Estimated by a model fitted to DFT

compound; functional; remark; work of separation [J/m²]
Pd(111) on BeO(11−20) (wurtzite structure); ML-r2SCAN+rVV10; this method failed a lab check: a work of adhesion's change between two substrates; 0.95
film of monoclinic TaSb2(10-1) on orthorhombic FeSe2(010); ML-r2SCAN+rVV10; this method failed a lab check: work of separation; 1.69
film of cubic NbC(100) on cubic MgAg(110); ML-r2SCAN+rVV10; -; 1.83
film of hcp Tl(0001) on orthorhombic BaCO3(100); ML-r2SCAN+rVV10; this method failed a lab check: work of separation; 0.42
Al3Sc(111)/MgF2(101); ML-r2SCAN+rVV10; this method failed a lab check: a work of adhesion's change between two substrates; 0.78
film of orthorhombic Pd2B(110) on MAX-phase Ti2GaN(0001); ML-r2SCAN+rVV10; -; 4.13
Sb(0001)/VN(001); ML-r2SCAN+rVV10; this method has passed no lab check, and failed one on pairs that react; 0.8
film of cubic MgAl2O4(100) on perovskite PrScO3(100); ML-r2SCAN+rVV10; -; 2.35
film of monoclinic BiSe2(10-1) on wurtz-stannite Cu2HgSiSe4(010); ML-r2SCAN+rVV10; -; 0.47
film of tetragonal Mo3B2(110) on cubic MgPd(110); ML-r2SCAN+rVV10; -; 3.85
film of orthorhombic V3B4(112) on orthorhombic Ag2BaSnSe4(010); ML-r2SCAN+rVV10; this method failed a lab check: work of separation; 1.63
film of cubic ScAs(100) on cubic K2Se(110); ML-r2SCAN+rVV10; this method failed a lab check: work of separation; 0.54